Calculated results with some random noise added

orthorhombic Si2N2O [Cmc21, No. 36], complex of an O monovacancy and a N antisite on the O site (V_O–N_O)
functional: approximate hybrid DFT (HSE06)
binding energy of the complex (> 0 is attractive) for Fermi level at the conduction band minimum: -0.5 eV

zinc-blende GaAs [F-43m, No. 216], complex of Zn substituting for Ga and O substituting for As (Zn_Ga–O_As)
functional: approximate hybrid DFT (HSE06)
binding energy of the complex (> 0 is attractive) for neutral pair from neutral constituents: 2.01 eV

zinc-blende ZnSe, complex of In substituting for Zn and Cl substituting for Se (In_Zn–Cl_Se)
functional: approximate hybrid DFT (HSE06)
binding energy of the complex (> 0 is attractive) for Cl_Se^1+ + In_Zn^1+ -> (Cl_Se–In_Zn)^2+: -0.59 eV

HfSiO4 [I41/amd], Al on Si's site next to Ti on Hf's site
functional: approximate hybrid DFT (HSE06)
donor level (1+/0) above Ev: 0.21 eV